# Predictions of a model fitted to DFT for possibly hypothetical materials (not calculations)

Q: What does ML-r²SCAN+U give for triclinic MoNi$_2$O$_5$ (P1, no. 1)?
A: The site magnetic moment (max.) is 1.65 μB.